Within ML-DFT-r2SCAN, non-crystalline AlSiScOxNy (Al:Si:Sc = 52:36:12, O:N = 80:20) (remark: a learned potential made the glass) is found to have a ΔE_form of -2.69 eV per atom. Within ML-DFT-r2SCAN, non-crystalline Al0.68Si0.19La0.13O1.595 (remark: a learned potential made the glass) is found to have a ΔE_form of -3.18 eV per atom. Within ML-r2SCAN+D3, amorphous As12Sb15Se34S39 (remark: a learned potential made the glass) is found to have a ΔE_form of -0.04 eV per atom. amorphous Si71La26Ti3 oxynitride with 24% N was studied in ML-DFT-r2SCAN (remark: a learned potential made the glass), where its ΔE_form equals -2.65 eV per atom. non-crystalline SiLaScOxNy (Si:La:Sc = 68:18:14, O:N = 77:23) was studied in ML-DFT-r2SCAN (remark: a learned potential made the glass), where its ΔE_form equals -2.70 eV per atom. non-crystalline GeAlOxNy (Ge:Al = 97:3, O:N = 90:10) was studied in ML-DFT-r2SCAN (remark: a learned potential made the glass), where its ΔE_form equals -1.95 eV per atom. amorphous Si78Al22 oxynitride with 10% N was studied in ML-DFT-r2SCAN (remark: a learned potential made the glass), where its ΔE_form equals -2.71 eV per atom. Within ML-r2SCAN+D3, amorphous As26Ge13Si17S44 (remark: a learned potential made the glass) is found to have a ΔE_form of -0.29 eV per atom. amorphous Ti53Al20Si21Y6 oxide was studied in ML-DFT-r2SCAN (remark: a learned potential made the glass), where its ΔE_form equals -3.03 eV per atom. non-crystalline Ta0.45Si0.35Zr0.2O2.225 was studied in ML-DFT-r2SCAN (remark: a learned potential made the glass), where its ΔE_form equals -3.01 eV per atom. non-crystalline Al0.2Ge0.25Sb0.05Te0.32S0.18 was studied in ML-r2SCAN+D3 (remark: a learned potential made the glass), where its ΔE_form equals -0.37 eV per atom. Within ML-DFT-r2SCAN, amorphous Mg79Ta16Ti5 oxide (remark: a learned potential made the glass) is found to have a ΔE_form of -2.86 eV per atom. Within ML-DFT-r2SCAN, amorphous Al46Y30Si24 oxide (remark: a learned potential made the glass) is found to have a ΔE_form of -3.29 eV per atom. amorphous Sb oxynitride with 36% N was studied in ML-DFT-r2SCAN (remark: a learned potential made the glass), where its ΔE_form equals -1.11 eV per atom. Within ML-DFT-r2SCAN, amorphous La52Si43Y5 oxide (remark: a learned potential made the glass) is found to have a ΔE_form of -3.43 eV per atom. amorphous Si64Ta21La11Y4 oxide was studied in ML-DFT-r2SCAN (remark: a learned potential made the glass), where its ΔE_form equals -3.05 eV per atom. Within ML-DFT-r2SCAN, amorphous Si92Al8 oxynitride with 30% N (remark: a learned potential made the glass) is found to have a ΔE_form of -2.26 eV per atom. non-crystalline Si0.5Se0.26S0.24 was studied in ML-r2SCAN+D3 (remark: a learned potential made the glass), where its ΔE_form equals -0.35 eV per atom. Within ML-r2SCAN+D3, non-crystalline Ga0.26As0.05Te0.61Se0.08 (remark: a learned potential made the glass) is found to have a ΔE_form of -0.16 eV per atom. Within ML-DFT-r2SCAN, amorphous Se69Sc31 oxynitride with 29% N (remark: a learned potential made the glass) is found to have a ΔE_form of -1.70 eV per atom. non-crystalline SiMgScOxNy (Si:Mg:Sc = 47:33:20, O:N = 73:27) was studied in ML-DFT-r2SCAN (remark: a learned potential made the glass), where its ΔE_form equals -2.54 eV per atom. Within ML-DFT-r2SCAN, non-crystalline Si0.66Al0.19Sr0.15O1.755 (remark: a learned potential made the glass) is found to have a ΔE_form of -3.04 eV per atom. Within ML-DFT-r2SCAN, amorphous Mg$_{25.9}$Al$_{11.4}$Si$_{6.6}$O$_{56.1}$ (remark: a learned potential made the glass) is found to have a ΔE_form of -2.94 eV per atom. non-crystalline Si0.34Te0.23Se0.43 was studied in ML-r2SCAN+D3 (remark: a learned potential made the glass), where its ΔE_form equals -0.25 eV per atom.